tetragonal AgIn$_5$Se$_8$(001)/tetragonal BaCu$_2$O$_2$(001)
functional: ML-r2SCAN+rVV10 with HSE06 band edges
valence offset (film less substrate): -0.73 eV

a-ZrO$_2$ with a crystalline HfTa overlayer, with 2 O/nm² at the interface
functional: ML-r2SCAN
remark: a learned potential made the glass
unrelaxed work of separation: 4.05 J/m²

Ba$_7$MgBi$_8$O$_{20}$ (space group No. 4), 300 K
functional: ML-r2SCAN
isotopically pure lattice thermal conductivity: 0.80 W/(m K)

Ta$_2$ReOs$_3$Al$_2$ (space group No. 224)
functional: ML-r2SCAN
formation energy: -0.56 eV/atom

BiLaSe3 (space group P2/m), Se migration by the vacancy mechanism, charge: -2, path: the easiest
functional: ML-r2SCAN+rVV10 on a learned potential's paths
migration barrier: 0.95 eV

NiAl(110)/rhenium diboride-type ReB$_2$(11−20)
functional: ML-r2SCAN+rVV10
remark: this method failed a lab check
work of separation: 4.16 J/m²

CuZn(110) on TiO2-ended BaTiO3(001) (cubic perovskite structure)
functional: ML-r2SCAN+rVV10 with HSE06 band edges
electron barrier: 0.04 eV

trigonal BaSb$_2$O$_6$(11-20) on PbFCl-type BaHCl(001)
functional: ML-r2SCAN+rVV10
remark: this method failed a lab check
work of separation: 0.64 J/m²

strontium orthogermanate (space group No. 14), F on the O site, at the chemical potential limit most favorable to the defect
functional: ML-r2SCAN with HSE06 band edges
remark: further charges may be stable
formation energy with Fermi level in mid gap: 0.60 eV

AgPdTe$_4$ (space group No. 10), (001) slab
functional: ML-r2SCAN+rVV10
work function: 4.93 eV

C$_{14}$H$_8$I$_4$K$_2$O$_5$ (space group No. 15)
functional: ML-r2SCAN+rVV10
hole mass: 4.3 m_e

hexagonal MnAs(10-10) on cubic GeTe(110)
functional: ML-r2SCAN+rVV10
remark: this method failed a lab check
work of separation: 0.78 J/m²